NaCe2TaS6 in P21/c
functional: ML-r²SCAN+U shifted to the HSE06 gap
predicted absorption threshold measured from the band-gap energy: 0.050 eV

La2GdVCo4Pt2 in P1
functional: ML-DFT-r2SCAN
smallest principal Drude plasma energy ħω_p: 2.05 eV